Machine-learning estimates, not calculations

estimated DFT (r2SCAN) run on Al2O3 (C2/m, monoclinic), interstitial Co diffusion, θ-phase, singly positive finished: migration barrier = 0.27 eV
surrogate hybrid DFT (HSE06) run on beta-Ga2O3, nearest-neighbor Cl_{O}–Nb_{Ga} pair finished: binding energy of the complex (neutral defects, isolated defects minus complex) = -0.03 eV
ML-hybrid DFT (HSE06) run on GaAs, nearest-neighbor Se_{As}–Co_{i} pair finished: binding energy of the complex ((Se_{As}-Co_{i}) (q = +2) formed from Se_{As} (q = +1) + Co_{i} (q = +1), isolated defects minus complex) = -0.38 eV
surrogate hybrid DFT (HSE06) run on α-quartz SiO2 (P3221, trigonal), nearest-neighbor Al_{Si}–V_{Si} pair finished: binding energy of the complex ((Al_{Si}-V_{Si}) (q = -2) formed from Al_{Si} (q = -1) + V_{Si} (q = -1), isolated defects minus complex) = 0.69 eV
ML-hybrid DFT (HSE06) run on zinc-blende CdTe (F-43m), As on Cd's site next to interstitial Be (remark: shallow levels aren't counted) finished: (+3/+1) level relative to the valence band maximum = 0.33 eV
estimated hybrid DFT (HSE06) run on AlAs, nearest-neighbor La_{Al}–As_{i} pair (remark: shallow levels aren't counted) finished: donor ionization energy (+1/0) = 1.03 eV
estimated hybrid DFT (HSE06) run on molybdenite (MoS2) (P63/mmc, hexagonal), nearest-neighbor P_{S}–Y_{Mo} pair finished: binding energy of the complex ((P_{S}-Y_{Mo}) (q = -3) formed from P_{S} (q = -1) + Y_{Mo} (q = -2), isolated defects minus complex) = -0.95 eV
ML-hybrid DFT (HSE06) run on 4H-SiC (P63mc, hexagonal), nearest-neighbor I_{C}–H_{i} pair (remark: shallow levels aren't counted) finished: (+2/+1) level's depth below the conduction band minimum = 0.74 eV
ML-predicted hybrid DFT (HSE06) run on zircon-type HfSiO4, nearest-neighbor Re_{Hf}–Y_{Hf} pair (remark: shallow levels aren't counted) finished: (+2/+1) level relative to the valence band maximum = 2.03 eV
ML-estimated DFT (r2SCAN) run on ZrO2 (P42/nmc, tetragonal), V_{Zr}-mediated Ca_{Zr} diffusion, tetragonal, net charge -6 finished: migration barrier = 2.96 eV
estimated hybrid DFT (HSE06) run on romarchite (SnO), nearest-neighbor P_{O}–S_{O} pair (remark: shallow levels aren't counted) finished: (+1/0) level relative to the valence band maximum = 0.22 eV
ML-hybrid DFT (HSE06) run on hexagonal La2O3, nearest-neighbor C_{O}–Fe_{i} pair (remark: shallow levels aren't counted) finished: (+2/+1) level relative to the valence band maximum = 2.86 eV